Estimates from a network trained on simulations for known or invented materials (not simulated directly):

MgIn4 in P4/mmm was studied in ML-DFT (r2SCAN), where its bare plasma frequency ω_pl equals 8.7 eV.

CaIn5Cu15Ag2Pd3 in Pm was studied in ML-DFT (r2SCAN), where its bare plasma frequency ω_pl equals 5.4 eV.

Cr3Pd13 in I4/mmm was studied in ML-DFT (r2SCAN), where its bare plasma frequency ω_pl equals 3.7 eV.

V2AuSi2 in C2/m was studied in ML-DFT (r2SCAN), where its bare plasma frequency ω_pl equals 1.9 eV.